amorphous 64P₂O₅-36La₂O₃ (mol%) was studied in ML-r2SCAN (remark: a learned potential made the glass), where its static k value equals 10.1. Ca3Hf2O7 (space group I4/mmm) was studied in ML-r²SCANh, where its high-frequency relative permittivity equals 3.72. Within ML-r²SCAN+rVV10, Ba₂In₂O₅(100) on Ge(100) (remark: this method failed a lab check) is found to have a work of separation (WoS) of 2.42 J/m². Within an ML model of a dielectric-dependent hybrid+SOC, the junction between SrHfO₃ and BiSc₀.₂₅In₀.₇₅O₃, strained to PrScO₃ (001) (remark: this method failed a lab check) is found to have a band offset CBM(BiSc₀.₂₅In₀.₇₅O₃) − CBM(SrHfO₃) of -1.52 eV. CdTe(110)/KHoS₂(0001), fit 2 was studied in ML-r²SCAN+rVV10 with HSE06 band edges (remark: 4f levels left out), where its band offset VBM(CdTe) − VBM(KHoS₂) equals -1.38 eV. Within ML-r2SCAN, Sr7YIn15Cu8 (space group R-3m) is found to have an average linear thermal expansivity at room temperature of 18.3 10⁻⁶/K. MoSi₃ on amorphous HfO₂ was studied in ML-r2SCAN (remark: a learned potential made the glass), where its unrelaxed work of separation equals 1.72 J/m². Within ML-r2SCAN, GaSc₅Ge₂ (space group I4/mcm) is found to have an estimated energy gap of 0.00 eV. RuScAg₂O₅ (space group P2₁/c) was studied in ML-r2SCAN, where its effective mass of a hole (m*_h) equals 3.6 m_0. Y3ScO6 (space group Cmc21) was studied in ML-r²SCAN, quasi-harmonic to first order, where its mean linear thermal expansion coefficient at room temperature from r2SCAN equals 8.8 10⁻⁶/K. Within ML-r²SCAN+rVV10, BiRbCl₄ (space group C2/c) is found to have an effective mass of a hole (m*_h) of 4.9 m_0. Within ML-r2SCAN, Tc on amorphous HfSiO₄ (remark: a learned potential made the glass) is found to have an unrelaxed work of separation of 1.58 J/m². C₈H₁₂N₆O₃ (space group P-1) was studied in ML-r²SCAN+rVV10, where its G equals 6.9 GPa. Mg on In's site in InVO4 (space group I41/amd) was studied in an ML model of the study of a defect (r²SCAN, against HSE06's band edges, with one trapped carrier's self-interaction removed) (remark: further charges may be stable), where its formation energy of the defect with the Fermi level at mid-gap, under growth conditions that favour it equals 1.02 eV. Within ML-r2SCAN, the Ni(Se) alloy at 500 K is found to have a free energy of grain boundary segregation of -0.93 eV. CrOBr4 (space group I4) was studied in ML-r²SCAN and r²SCAN+rVV10, where its high-frequency relative permittivity equals 7.70.